ML-HSE06 gives Bi12Ga20O47S (P1) a volume of 13.1 Å³/atom.
ML-r2SCAN+rVV10 gives Sr4TeO3 (R3m) a volume of 24.4 Å³/atom.
ML-r2SCAN gives As4Lu3O16Y (P1) a volume of 12.7 Å³/atom.
ML-HSEsol predicts that discandium trisulfide (Sc2S3) (R-3c) has a volume of 20.6 Å³/atom.
ML-r2SCAN predicts that Ca2Ge4Ni3Pd (P-4m2) has a volume of 16.6 Å³/atom.
ML-r2SCAN predicts that LaCrFe5Sb2P4 (Cm) has a volume of 16.4 Å³/atom.
ML-r2SCAN gives Y6Ag5Au (Cmmm) a volume of 23.8 Å³/atom.
ML-r2SCAN gives CaSc3 (Pmmn) a volume of 28.8 Å³/atom.
ML-r2SCAN+rVV10 gives IOYb (R-3m) a volume of 22.7 Å³/atom.
ML-r2SCAN gives MgRhSi2 (Cmcm) a volume of 15.3 Å³/atom.
ML-r2SCAN+U gives IrK4O4 (P42/nmc) a volume of 19.5 Å³/atom.
ML-r2SCAN predicts that HfIn (Cmcm) has a volume of 22.0 Å³/atom.
ML-r2SCAN predicts that Ti17MnAl5Pd3 (P4/mmm) has a volume of 16.1 Å³/atom.
ML-r2SCAN predicts that Ba2O6TaZn (P1) has a volume of 14.2 Å³/atom.
ML-r2SCAN+rVV10 predicts that Fe4Ho2Pd (R-3m) has a volume of 16.2 Å³/atom.
ML-r2SCAN gives As3Ca13N7Sn (Pm) a volume of 19.9 Å³/atom.
ML-HSE06 predicts that AtCd26NaS26 (F-43m) has a volume of 26.0 Å³/atom.
ML-r2SCAN predicts that Co2GaMo (I4/mmm) has a volume of 12.5 Å³/atom.
ML-r2SCAN gives Ca3Na2O12Sn4 (P-1) a volume of 13.0 Å³/atom.
ML-r2SCAN+rVV10 gives Si2PbSO2F9 (P-1) a volume of 13.4 Å³/atom.
ML-r2SCAN gives TaMnIrZn (I-4m2) a volume of 14.7 Å³/atom.
ML-r2SCAN gives MoNi6Ti5 (Immm) a volume of 13.2 Å³/atom.
ML-r2SCAN gives Mg15Nb32O96Pb (C2) a volume of 11.7 Å³/atom.
ML-r2SCAN predicts that Fr3In4RbTe8 (P21/c) has a volume of 43.1 Å³/atom.